Calculated results with some random noise added

Calculations on Sr substituting for Hf directly beside Sc at a site normally held by Hf in Hf0.5Zr0.5O2 in hafnia's polar orthorhombic form, with Hf and Zr in alternate (001) planes with approximate HSE06 (remark: the host may rearrange around Sc_Hf–Sr_Hf(+2); the host may rearrange around Sc_Hf(+1); the host may rearrange around Sr_Hf(+2)) yield a binding energy (positive if they attract) (Fermi level at the host's own trapped hole's level) of 0.04 eV.

With approximate HSE06, we obtain for Ga on Zn's site next to Sn on Zn's site in wurtzite ZnO a reaction energy gain for Ga_Zn(+1) + Sn_Zn(+2) → Ga_Zn–Sn_Zn(+3) of -0.79 eV.

Calculations on Ca occupying one Al site in the first coordination shell of the Y-on-Al substitution in wurtzite AlN (P63mc) with approximate HSE06 yield a complex binding energy, Ca_Al(+1) + Y_Al(0) → Ca_Al–Y_Al(+1) of 0.15 eV.

With approximate HSE06, we obtain for the Al_Ti-N_O complex in anatase TiO2 a binding energy of the pair in charge state -2 of -0.62 eV.

Calculations on Ge occupying one Al site next to one Mg atom in place of a host Al atom in alpha-Al2O3 (R-3c) with approximate HSE06 yield an energy released by the reaction Ge_Al(-1) + Mg_Al(-1) → Ge_Al–Mg_Al(-2) of -0.69 eV.

Calculations on Zr on the Si sublattice paired with substitutional C on the Si site at nearest-neighbour distance in α-quartz SiO2 with approximate HSE06 yield a fixed-charge binding energy for C_Si(0) + Zr_Si(-1) → C_Si–Zr_Si(-1) of 1.53 eV.

Calculations on the oxygen vacancy paired with the oxygen vacancy in hafnon, HfSiO4 with approximate HSE06 yield a complex binding energy, v_O(-2) + v_O(-2) → v_O–v_O(-4) of -0.04 eV.

Calculations on La in place of one Hf atom paired with substitutional Sc on the Hf sublattice in monoclinic HfO2 with approximate HSE06 (remark: the host may rearrange around La_Hf–Sc_Hf(+1); a lower state of La_Hf–Sc_Hf(+1) may be missing; the host may rearrange around La_Hf(+1)) yield a complex binding energy for total charge +1 of 1.69 eV.